crystal & symmetry & theory & remark & highest phonon wavenumber at q = 0 (without LO–TO splitting) [1/cm] \\
\hline
Y5Ni4Al & P4/m & ML-r2SCAN & without LO-TO splitting & 230 \\
Ba2Ir3O9 & I23 & ML-r2SCAN & without LO-TO splitting & 679 \\
Sr2MgBi2 & Cmc21, orthorhombic & ML-r2SCAN+rVV10 & without LO-TO splitting & 231 \\
LiYNiF6 & P42nm & ML-r2SCAN+U & without LO-TO splitting & 544 \\
CeNbF6 & P21/m, monoclinic & ML-r2SCAN+U & without LO-TO splitting & 576 \\
C7H8N2O2 & Cc, monoclinic & ML-r2SCAN+rVV10 & without LO-TO splitting & 3291 \\
Sr13La2Ti16O48 & R3m, rhombohedral & ML-r2SCAN & without LO-TO splitting & 851 \\
Na12ScSb3Te12 & Pnc2, orthorhombic & ML-r2SCAN+rVV10 & without LO-TO splitting & 229 \\
Cr2Ge3S4O8 & P21/c & ML-r2SCAN+rVV10 & without LO-TO splitting & 940 \\
AgZnP & P4/nmm, tetragonal & ML-r2SCAN & without LO-TO splitting & 320 \\
Zn(N3)F & P-6m2, hexagonal & ML-PBE0 & without LO-TO splitting & 2422 \\
CsTmZnGe2As4S13 & Cmcm, orthorhombic & ML-r2SCAN+rVV10 & without LO-TO splitting & 453 \\